Surrogate-model predictions

Fm-3m PtIn2(110) deposited on Cc Cu2SnS3(010)
functional: ML-predicted r2SCAN+rVV10
remark: this method failed a lab check: work of separation
work of separation: 1.19 J/m²

Ca(001) bonded to CaF2(110)
functional: ML-predicted r2SCAN+rVV10
remark: this method failed a lab check: a work of adhesion's change between two substrates
work of separation: 0.6 J/m²

P-62m TaN(10-11) on Im-3m K(110)
functional: ML-predicted r2SCAN+rVV10
work of separation: 1.06 J/m²

P21/m TaSe3(001) deposited on F-43m TiNiSn(110)
functional: ML-predicted r2SCAN+rVV10
remark: this method failed a lab check: work of separation
work of separation: 1.65 J/m²

Pm-3m TiRu(111) deposited on Fm-3m Cu(100)
functional: ML-predicted r2SCAN+rVV10
work of separation: 3.6 J/m²

P4/mbm Nb3Si2(111) deposited on P-3m1 SiTe2(01-11)
functional: ML-predicted r2SCAN+rVV10
work of separation: 2.95 J/m²

Im-3m Fe(111) on R32 Ni3Se2(10-11)
functional: ML-predicted r2SCAN+rVV10
work of separation: 2.11 J/m²

P4/mbm Mo3B2(100) deposited on Pm-3m CsAu(110)
functional: ML-predicted r2SCAN+rVV10
remark: this method failed a lab check: work of separation
work of separation: 1.45 J/m²

I4/mmm Gd2BiO2(101) deposited on Pnnm InS(010)
functional: ML-predicted r2SCAN+rVV10
remark: this method failed a lab check: work of separation
work of separation: 1.46 J/m²

I4/mmm NbPd3(112) on Pm-3m TbMg(111)
functional: ML-predicted r2SCAN+rVV10
work of separation: 3.07 J/m²

P212121 GeF2(101) deposited on Pna21 BeSiN2(010)
functional: ML-predicted r2SCAN+rVV10
work of separation: 1.35 J/m²

Pnma LaYO3(001) deposited on Pnma SrGd2O4(001)
functional: ML-predicted r2SCAN+rVV10
work of separation: 1.55 J/m²

I4mm BaSrTi2O6(110) [perovskite (100)] deposited on I-42m Ag2ZnSnS4(001)
functional: ML-predicted r2SCAN+rVV10
work of separation: 0.81 J/m²

P4/mmm CuAu(001) deposited on P6/mmm VB2(10-12)
functional: ML-predicted r2SCAN+rVV10
work of separation: 4.11 J/m²

P63/mmc Sm(0001) on P4/mbm YB4(100)
functional: ML-predicted r2SCAN+rVV10
work of separation: 2.81 J/m²

Cmcm YSi(010) deposited on I-4 Ni3P(110)
functional: ML-predicted r2SCAN+rVV10
work of separation: 2.8 J/m²